These calculated values have been blurred a little, so none is exact

c-In2O3, 1NN complex of an extra H atom between lattice sites with a vacant In site
functional: approximate HSE06
remark: the host may rearrange around v_In–H_i(+2); the host may rearrange around v_In–H_i(+1)
transition level for +2/+1 relative to the VBM: 0.09 eV

wurtzite GaN, As on the N sublattice paired with one Mn atom in place of a host Ga atom at nearest-neighbour distance
functional: approximate HSE06
+1/0 level, VBM-referenced: 0.99 eV

θ-Al2O3, Hf_Al substitutional defect paired with a vacant Al site at nearest-neighbour distance
functional: approximate HSE06
-1/-2 level relative to the VBM: 2.46 eV

SiC (F-43m), Sn interstitial in the +2 charge state, 3C
functional: approximate r2SCAN
remark: The final single points moved r2SCAN's barrier by +0.29 eV, so it depends on the k-points, or on which electronic state a run finds; In r2SCAN another form that isn't compact lies up to 0.3 eV below the one that the barrier counts from; At the lowest form or the saddle a carrier is only weakly bound, and spreads over much of the supercell; At the highest saddle the closed shell isn't the lowest electronic state
migration energy (in all three dimensions): 4.45 eV

monoclinic HfO2, complex of one La atom in place of a host Hf atom and S occupying one O site at nearest-neighbour separation
functional: approximate HSE06
remark: La_Hf–S_O(+5) may not be converged; the host may rearrange around La_Hf–S_O(+3); the host may rearrange around La_Hf–S_O(+5); a level of La_Hf–S_O may be missing
ε(+5/+3) referenced to the valence band edge: 1.41 eV

silicon, Ni_i defect and Ge substituting for Si side by side
functional: approximate HSE06
remark: Ge_Si–Ni_i(+1) is lower with its parts further apart; Ge_Si–Ni_i(0) is lower with its parts further apart
transition level above valence band (+1/0): 0.03 eV

α-quartz SiO2 (P3221), carbon on the silicon site beside aluminum at a silicon site
functional: approximate HSE06
ε(+1/0) referenced to the valence band edge: 0.47 eV

baddeleyite (ZrO2), Sc on the Zr sublattice next to C at a site normally held by O
functional: approximate HSE06
neutral complex dissociation energy: 2.71 eV